| crystal | symmetry | case | method | result |
|---|---|---|---|---|
| YNi4B | Cmmm | - | ML-DFT (r2SCAN) | 44 component of the elastic stiffness tensor in Voigt notation 72.1 GPa |
| CaTaV₂O₆ | P1 | - | ML-r2SCAN+U | c_v at 298 K 0.452 kJ/(kg K) |
| LaYMn | P2₁/m | - | ML-DFT (r2SCAN) | solar absorptance α_s (opaque) 40.9 % |
| Zr₃Sc₈Ga₆Ag | I4/mmm | - | ML-DFT (r2SCAN) | root mean square (RMS) electron velocity on the Fermi surface 1.94 ×10⁵ m/s |
| Ca₅ZnIn₄ | P4̄3m | - | ML-DFT (r2SCAN) | estimated E_gap with SO coupling 0.00 eV |
| LaInAl | Immm | - | ML-DFT (r2SCAN) | largest principal plasma frequency 3.97 eV |
| Sr₁₂Pd₅H | C2/m | - | ML-r2SCAN+rVV10 | largest principal plasma frequency 2.24 eV |
| CeVZnNi₁₃ | P3̄m1 | - | ML-DFT (r2SCAN) | lightness (L*) 84.5 |
| Ag₂CdSiSeS₃ | Cm | - | ML-DFT (r2SCAN) | integrated IR intensity (strongest peak) 653 km/mol |
| NbTeS | P-3m1 | - | ML-rev-vdW-DF2 | magnetization M 0.035 μB/atom |
| Cu₂ZrO₄ | P2/c | - | ML-DFT (r2SCAN) | lowest energy among non-FM spin configurations, referenced to FM -36 meV per magnetic atom |
| Li₅FeGe₁₀As₂Pb₁₀O₃₉ | Cm | - | ML-r2SCAN+U | maximum local magnetic moment 3.87 Bohr magnetons |
| AlSiNSeF2 | C2 | - | ML-r2SCAN+rVV10 | F_vib including zero-point energy at 100 K 71.8 meV/atom |
| Cu₂SrSnTe₄ | P4̄2m | - | ML-r2SCAN+rVV10 | Poisson's coefficient ν 0.335 |
| Ba2ZnO3 | Imm2 | at 300 K | ML-DFT (r2SCAN) | lattice thermal conductivity at a crystallite size of 100 nm 2.31 W/(m·K) |
| MgMnF₅ | P1̄ | - | ML-r2SCAN+U | energy separation to the next valence band of the same spin 0.940 eV |